Properties predicted by machine learning for real and hypothetical materials (not simulated directly).

When RbReCl4 in Cmcm is calculated with ML-r2SCAN+rVV10, the conduction-band effective mass is 10.0 mₑ. We ran ML-r2SCAN, without spin-orbit coupling, over all directions on CuAuSe4 in P21/m and found that its conduction-band effective mass is 0.37 mₑ. We ran ML-r2SCAN+rVV10 on Cs2CaBeCl6 in Fm-3m and found that its conduction-band effective mass is 0.58 mₑ. We ran ML-r2SCAN+rVV10 on Rb3Hg2Br2F5 in I4/mmm and found that its conduction-band effective mass is 0.47 mₑ. We ran ML-r2SCAN+U on Cd2Ge(AsO4)2·2H2O in P21/c and found that its conduction-band effective mass is 0.39 mₑ. We ran ML-r2SCAN+rVV10 on Li2Si2O5·10H2O in Aea2, orthorhombic and found that its conduction-band effective mass is 0.54 mₑ. When Cl6NaTi2 in C2/m, monoclinic is calculated with ML-r2SCAN+U, the conduction-band effective mass is 6.7 mₑ. When ZrIBr2 in C2 is calculated with ML-r2SCAN+rVV10, the conduction-band effective mass is 2.23 mₑ. We ran ML-r2SCAN+rVV10 on Cl3SrTl in Cmcm, orthorhombic and found that its conduction-band effective mass is 0.67 mₑ. We ran ML-DFT-r2SCAN on iridium triarsenide (IrAs3) in Im-3, cubic and found that its conduction-band effective mass is 0.50 mₑ. We ran ML-DFT-r2SCAN on Ag2H2S in C2/c, monoclinic and found that its conduction-band effective mass is 0.37 mₑ. We ran ML-r2SCAN+rVV10 on AsCa3N in R3c, rhombohedral and found that its conduction-band effective mass is 0.44 mₑ.